Neural-network predictions for real and hypothetical materials (not calculations)

InNi on amorphous ZrO2; ML-r²SCAN (remark: a learned potential made the glass; this method failed a lab check); effective work function 4.02 eV
Pt3Sr on amorphous SiO2; ML-r²SCAN (remark: a learned potential made the glass; this method failed a lab check); effective work function 3.29 eV
Ru3Nb–HfO2 interface; ML-r²SCAN (remark: a learned potential made the glass; this method failed a lab check); effective work function 4.17 eV
crystalline Zn3Nb–Al2O3 interface, with 2 interfacial O atoms per nm²; ML-r²SCAN (remark: a learned potential made the glass; this method failed a lab check); effective work function 4.32 eV
CdRh–Al2O3 interface; ML-r²SCAN (remark: a learned potential made the glass; this method failed a lab check); effective work function 4.05 eV
crystalline TaAlC2–HfO2 interface; ML-r²SCAN (remark: a learned potential made the glass; this method failed a lab check); effective work function 4.41 eV
crystalline HfTiN2 on amorphous ZrO2 with 4.5 O/nm² between them; ML-r²SCAN (remark: a learned potential made the glass; this method failed a lab check); effective work function 4.30 eV
Zr3Al–HfO2 interface; ML-r²SCAN (remark: a learned potential made the glass; this method failed a lab check); effective work function 3.50 eV